Compound; Method; Unrelaxed work of separation [J/m²]
1L-BiOCl on a graphite electrode; ML-r²SCAN+rVV10; 0.2
monolayer PtSe2 on Al(111); ML-r²SCAN+rVV10; 0.7
1L-GeSe on a Zn(0001) electrode; ML-r²SCAN+rVV10; 0.6
monolayer GeSe on AuIn2(111); ML-r²SCAN+rVV10; 0.6
monolayer MoSSe (Se side down) on graphite; ML-r²SCAN+rVV10; 0.3
1L-HfSe2 on a CoSi2(111) electrode; ML-r²SCAN+rVV10; 0.5
monolayer PbI2 on Cu(111); ML-r²SCAN+rVV10; 0.4
1L-Bi2Se3 on a Pb(100) electrode; ML-r²SCAN+rVV10; 0.4
1L-α-In2Se3 (tetrahedral In down) on a Ni(111) electrode; ML-r²SCAN+rVV10; 1.3
1L-SnS on a TaN(110) electrode; ML-r²SCAN+rVV10; 3.9
monolayer MoSe2 on Tl(10-10); ML-r²SCAN+rVV10; 0.4
monolayer WSe2 on VSe2; ML-r²SCAN+rVV10; 0.3
1L-PdS2 on a Co(0001) electrode; ML-r²SCAN+rVV10; 2.2
1L-PdS2 on an Os(0001) electrode; ML-r²SCAN+rVV10; 2.8
1L-WSSe (Se side down) on an IrO2(110) electrode; ML-r²SCAN+rVV10; 0.5
1L-BiOBr on a VSe2 electrode; ML-r²SCAN+rVV10; 0.2
1L-PtTe2 on an Au(111) electrode; ML-r²SCAN+rVV10; 0.9
monolayer WS2 on Os(10-10); ML-r²SCAN+rVV10; 1.6
monolayer WSi2N4 on Au(100); ML-r²SCAN+rVV10; 0.5
1L-WSSe (S side down) on a NiSi2(111) electrode; ML-r²SCAN+rVV10; 0.4
1L-Bi2Se3 on a Pb(110) electrode; ML-r²SCAN+rVV10; 0.5
1L-WSe2 on a Zr(0001) electrode; ML-r²SCAN+rVV10; 1.8
1L-InSe on a TiN(110) electrode; ML-r²SCAN+rVV10; 2.4
1L-Bi2Te3 on an Os(0001) electrode; ML-r²SCAN+rVV10; 1.9